Task: estimate the ML-DD-RSH-CAM with spin-orbit coupling result for HgMn5I12 (space group I222).
Answer: predicted E_gap 3.19 eV

Task: estimate the ML-HSE06 result for Ba5P4 (space group Cmce).
Answer: predicted E_gap 1.40 eV